# Estimates from a network trained on simulations for known or invented materials

Q: What does ML-r2SCAN meta-GGA give for the plutonium thallium copper oxide Pu4Tl2CuO10 (P4/ncc, No. 130)?
A: The formation energy per atom is -2.58 eV atom⁻¹.